Estimates, from a fitted model

For each compound: ML-estimated volume per atom V₀ [Å³]; ML-estimated bulk modulus [GPa]; ML-estimated elastic modulus [GPa]
Al₂TeO₆: 9.53, 232, 375
LaP₁₃: 20.6, 34.4, 64
K(H3PO4)(HSO4): 11.58, 23.3, 31.4
HoMo₂C₂: 13.55, 195, 232
V6FeSb2: 15.02, 155, 177
TmO: 13.49, 152, 220
Zr₄VGa₇: 17.44, 114, 184
Nd₁₇P₅Pb₅O₄₃: 14.73, 109, 125
Ta2Pd5Cl2O9: 14.19, 106, 97
InSi₅H₈Br₃N: 18.22, 12.2, 16.2
La₅Cd₉Sb₂P₉: 25.0, 61, 81
MoCa₅O₈: 13.24, 109, 143
K₃AlTe₃: 38.3, 15.1, 18.3
I4/mmm BaAl8Cu4: 16.64, 91, 146
Ba8Nd21Sb7C12: 27.5, 52, 71
P6/m HfHN: 10.17, 170, 260